# A fitted model's guesses for real and hypothetical materials (not calculations)

* trigonal Mo2Li4O9 (space group P-3c1), (10-10) surface: ML-r2SCAN valence band maximum below the vacuum level 6.3 eV
* monoclinic W3ScBaKO12 (space group C2), (201) surface: ML-r2SCAN surface energy σ 0.6 J/m^2
* CaAg(111)/Ta2O5(100) interface: ML-r2SCAN+rVV10 with HSE06 band edges (remark: this method failed a lab check) Schottky barrier to the conduction band 0.3 eV
* triclinic GaMoSn2O6 (space group P1): ML-r2SCAN+U shear modulus μ 36 GPa
* Co(0001)/AlF3(10−10): ML-r2SCAN+rVV10 (remark: this method failed a lab check) work of separation W_sep 0.3 J/m^2
* ZnSnSbAs (space group Cc), Pr on Zn's site: ML-HSE06 (remark: further charges may be stable; 4f levels left out) ε(1+/0) − Ev 0.5 eV
* Rh2TiSn (space group Fm-3m), (110) surface: ML-r2SCAN fluorine adsorption energy calculated with the r²SCAN functional -1.6 eV
* Ca3Fe6Br18O2F4 (space group P4mm): ML-r2SCAN+U mh* 2.8 m₀
* LaSc0.25In0.75O3/KNbO3 heterostructure, strained to Ba0.5Pb0.5TiO3 (001): an ML model of a dielectric-dependent hybrid+SOC (remark: this method failed a lab check) valence band offset (first layer relative to the second layer) 0.1 eV
* monoclinic ThCu2Rb2Se4 (space group C2/m), at 300 K: ML-r2SCAN phonon thermal conductivity of the isotopically pure crystal 1.2 W/m-K
* C4H14O8P2Zn (space group C2/c): ML-r2SCAN, without spin-orbit coupling, over all directions electron effective mass m* 0.9 m₀
* Gd3O4Cl (space group Cmcm), interstitial Cl: ML-r2SCAN with HSE06 band edges (remark: further charges may be stable) ε(0/1-) − Ev 1.6 eV
* tetragonal LuCe2As (space group P4/nmm), (102) surface: ML-r2SCAN+rVV10 work function Φ 3.1 eV
* tetragonal Pb3Ge (space group P4/mmm): ML-r2SCAN+rVV10 estimated energy band gap 0.0 eV
* tetragonal Pt2NiTi (space group I4/mmm), (103) surface: ML-r2SCAN work function Φ 4.6 eV
* Ho4NiGa12 (space group Im-3m): ML-r2SCAN shear modulus μ 62 GPa
* tetragonal SrSiAs2 (space group I-42d), (110) surface, from the bulk band edges: ML-HSE06 valence band maximum below the vacuum level 3.9 eV
* MnPd6Al (space group P4/mmm), (100) surface: ML-r2SCAN work function Φ 4.7 eV
* Zr2NiGa5 (space group Pbam): ML-r2SCAN plasma frequency 4.6 eV
* monoclinic BiZnSr2P (space group P2_1/m), Zn-site Al (Al_Zn): ML-r2SCAN+rVV10 with HSE06 band edges (remark: further charges may be stable) ε(0/1-) − Ev 0.7 eV
* tetragonal TiZrPb2O6 (space group P4mm), H interstitial (H_i): ML-r2SCAN with HSE06 band edges (remark: further charges may be stable) ε(1+/0) − Ev 2.9 eV
* orthorhombic Ga4As3Sb (space group Pbca), Ga-site Mg (Mg_Ga): an ML model of the study of a defect (r2SCAN, against HSE06's band edges, with one trapped carrier's self-interaction removed) (remark: further charges may be stable) formation energy of the defect with the Fermi level at mid-gap, under growth conditions that favour it 0.5 eV
* 1L SnS on a Nb2CS2 electrode: ML-r2SCAN+rVV10 ideal work of separation (unrelaxed) 0.4 J/m^2
* ZnWN2 (space group P63/mmc), Mn on Zn's site: ML-HSE06 (remark: further charges may be stable) ε(1+/0) − Ev 0.1 eV